Source of all values: a machine-learned model estimating the named method's output, not calculations or measurements. Some random noise has been added.

Method: estimated DFT-HSE06; property: complex binding energy (positive means attraction) for neutral pair from neutral constituents; structure: the Br_Si–Zr_Si center in zinc-blende SiGe (compositionally ordered alloy); value: 1.0 eV.
The table lists the estimated DFT-r2SCAN best-site segregation energy for N substituting for Si placed at the Sr5Ge3-on-Si(110) interface (remark: an idealized interface) as -4.1 eV.
The estimated DFT-r2SCAN interface segregation energy (referenced to the dopant inside the semiconductor, negative if the best interface site attracts it) for the Hf interstitial at the interface between NiGe and Si(111) (remark: an idealized interface) is about -1.8 eV.
At the estimated DFT-r2SCAN level, the bulk-to-interface transfer energy (dopant energy at the best interface site minus that in the semiconductor) for C occupying one Si site where Bi meets Si(111) (remark: an idealized interface) is -0.34 eV.
Within the estimated DFT-HSE06 approximation, the binding energy (energy cost of separating the pair) for neutral pair from neutral constituents for the Zn_i–Ga_Ge pair in zinc-blende SiGe (atomically ordered alloy) takes the value about 1.52 eV.
Next is a single As atom replacing Si sitting between the amorphous Nb2O5 film and the Si(001) surface (remark: an idealized interface; a learned potential made the glass), where estimated DFT-r2SCAN puts the interface segregation energy (referenced to the dopant inside the semiconductor, negative if the best interface site attracts it) at about -0.88 eV.
For a system consisting of a single N interstitial at the interface that Ge(001) forms with amorphous SiO2 (remark: an idealized interface; a learned potential made the glass), the estimated DFT-r2SCAN segregation energy is -1.1 eV.
The best-site segregation energy (interface minus semiconductor interior) for substitutional As at the interface of Os on Si(001) (remark: an idealized interface), according to estimated DFT-r2SCAN, is -0.7 eV.
Estimated interfacial work of separation (both surfaces relaxed, impurity retained by the one that binds it more strongly) for MgO(110) (rock salt type) covered first with C at 13.4 atoms per nm² and then with Pb(111) (remark: not checked against measurements) (estimated DFT-r2SCAN): 0.6 J m⁻².
